Learned estimates of DFT results for real and hypothetical materials (not first-principles results):

Ga1 I4 Sn1 in C2/m by ML-r2SCAN meta-GGA -> B0 8.5 GPa
SrO(100)/ZrSiO4(110) junction by ML-r2SCAN+rVV10 with HSE06 band edges -> VBO (SrO relative to ZrSiO4) 2.44 eV
F11 Mn1 Ti2 Zn1 in R3 by ML-r2SCAN and PBEsol+U -> static relative permittivity 7.5
Ca2MgF6 in P21/c by ML-r2SCAN meta-GGA -> B0 58 GPa
Cmcm ZrSi(001) on Fd-3m ZnRh2O4(111) by ML-r2SCAN+rVV10 with HSE06 band edges (remark: this method failed a lab check) -> barrier height ΦBn 0.85 eV
Cr1 H1 O1 Pt1 in Pca21 by ML-r2SCAN meta-GGA -> free-carrier plasma frequency 3.25 eV
F7 Gd1 Pt1 in P21/c, (102) face, from the bulk band edges by ML-r2SCAN meta-GGA -> VBM depth below vacuum 8.92 eV
amorphous Sb42Ge21Se37 by ML-r2SCAN+rVV10 (remark: a learned potential made the glass) -> volumetric mass density 5.37 g cm⁻³